Calculated results with some random noise added

crystal; space group; system; functional; remark; result
anatase TiO2; I41/amd; Al on Ti's site next to N on O's site; approximate HSE06; "Al_Ti–N_O(+6) may not be converged; the host may rearrange around N_O(+7); N_O(+7) may not be converged"; binding energy (positive if they attract) (Al_Ti(-1) + N_O(+7) → Al_Ti–N_O(+6)) 1.97 eV
ordered crystalline InGaZnO4; -; lanthanum interstitial migration, charge state +3; approximate HSE06; In r2SCAN another form that isn't compact lies up to 0.5 eV below the one that the barrier counts from; migration barrier (along [0 1 0]) 2.32 eV
rutile GeO2; P42/mnm; N on O's site next to a vacancy of O; approximate HSE06; -; transition level above valence band (+1/-1) 3.14 eV
BN; F-43m, cubic; Si_B–Be_B pair; approximate HSE06; -; binding energy (positive if they attract) (between neutral defects) 6.65 eV
A-type La2O3; -; C_La defect; approximate HSE06; "C_La(-3) can rearrange into a lower defect; C_La can rearrange into a lower defect; the host may rearrange around C_La(-3)"; transition level above valence band (+1/-3) 3.7 eV
fluorite-type CaF2; -; platinum interstitial migration, charge state 0; approximate r²SCAN; -; migration barrier (in all three dimensions) 1.45 eV
zincblende GaAs; -; V_Ga–N_As pair; approximate HSE06; v_Ga can rearrange into a lower defect; binding energy (positive if they attract) (between neutral defects) -0.18 eV
wurtzite GaN; -; H_i–Mn_Ga pair; approximate HSE06; -; transition level below conduction band (+2/+1) 3.17 eV
β-Si3N4; -; gold interstitial migration, charge state +1; approximate HSE06; -; migration barrier (along [0 0 1]) 0.02 eV
α-Al2O3; -; La_Al–Ga_Al pair; approximate HSE06; -; transition level above valence band (+2/+1) 0.13 eV
monoclinic HfO2; P21/c; Ti on Hf's site next to interstitial Li; approximate HSE06; -; binding energy (positive if they attract) (Ti_Hf(+1) + Li_i(+1) → Ti_Hf–Li_i(+2)) -0.03 eV
bixbyite Y2O3; -; platinum interstitial migration, charge state 0; approximate HSE06; -; migration barrier (in all three dimensions) 1.37 eV